Estimated by a model fitted to DFT

formula & theory & remark & ideal work of separation (W$_{sep}$) [J m-2] \\
\hline
cubic Cs (100) deposited on cubic DyNiSb (100) & ML-predicted r²SCAN+rVV10 & this method failed a lab check: work of separation & 1.01 \\
hexagonal NbGe$_{2}$ (10$\bar{1}$0) deposited on tetragonal Ti$_{2}$N (110) & ML-predicted r²SCAN+rVV10 & - & 3.99 \\